Machine-learning estimates, not calculations

ML-HSE06 predicts that P on Hf's site next to interstitial N in monoclinic HfO2 has a binding energy (positive if they attract) (P_Hf(+1) + N_i(+3) + 2 h⁺ → P_Hf–N_i(+6)) of 1.62 eV.